Calculated results with some random noise added

compound, space group, case, method, remark, transition level above valence band (+1/0) [eV]
HfZrO4, Pc, "1NN complex of the Ti-on-Hf substitution with the Sc-on-Hf substitution, an ordered alloy", approximate HSE06, the host may rearrange around Sc_Hf–Ti_Hf(+1), 0.61